Estimated by a model fitted to DFT

P6/mmm TaB2(10-11) on P6/mmm LaZn5(10-10) was studied in surrogate r²SCAN+rVV10, where its ideal work of separation equals 2.5 J m⁻². Im-3m Nb(111) on Pm-3m ThTe(100) was studied in surrogate r²SCAN+rVV10, where its ideal work of separation equals 3.6 J m⁻². Fd-3m Si(110) on Cmc21 Bi2SiO5(100) was studied in surrogate r²SCAN+rVV10, where its ideal work of separation equals 2.2 J m⁻². a rhombohedral Y2C(10-14)/trigonal Er2O2Se(01-11) junction was studied in surrogate r²SCAN+rVV10 (remark: this method failed a lab check: work of separation), where its ideal work of separation equals 1.7 J m⁻². Cmcm CrB(021) on R-3 La4Ti3O12(0001) was studied in surrogate r²SCAN+rVV10 (remark: this method failed a lab check: work of separation), where its ideal work of separation equals 2.3 J m⁻². Within surrogate r²SCAN+rVV10, a zinc-blende BeTe(110)/trigonal Si3N4(10-10) junction is found to have an ideal work of separation of 1.9 J m⁻². a cubic Fe(110)/orthorhombic BaZnOS(011) junction was studied in surrogate r²SCAN+rVV10 (remark: this method failed a lab check: work of separation), where its ideal work of separation equals 1.4 J m⁻². Within surrogate r²SCAN+rVV10, a cubic FeNi3(111)/body-centered tetragonal In(101) junction is found to have an ideal work of separation of 2.5 J m⁻². a β-Ta2N(10-10)/CsCl-type PrCd(111) junction was studied in surrogate r²SCAN+rVV10, where its ideal work of separation equals 2.9 J m⁻². a tetragonal WB(001)/trigonal Sb2Te(0001) junction was studied in surrogate r²SCAN+rVV10, where its ideal work of separation equals 1.2 J m⁻². Within surrogate r²SCAN+rVV10, P63/mmc Pm(0001) on P42/mnm RuO2(110) is found to have an ideal work of separation of 4.8 J m⁻². Pm-3m VIr3(110) on R-3m SrSn2As2(0001) was studied in surrogate r²SCAN+rVV10, where its ideal work of separation equals 2.5 J m⁻². a tetragonal NbP(103)/AlB2-type YSi2(10-11) junction was studied in surrogate r²SCAN+rVV10, where its ideal work of separation equals 1.9 J m⁻². a tetragonal GeO2(101)/paraelectric BaAl2O4(0001) junction was studied in surrogate r²SCAN+rVV10, where its ideal work of separation equals 2.1 J m⁻². Hf(0001) deposited on Li2O(110) (antifluorite structure) was studied in surrogate r²SCAN+rVV10 (remark: this method failed a lab check: a work of adhesion's change between two substrates), where its ideal work of separation equals 1.6 J m⁻². Within surrogate r²SCAN+rVV10, a cubic CoSi(100)/anti-ThCr2Si2-type Gd2BiO2(001) junction is found to have an ideal work of separation of 2.4 J m⁻².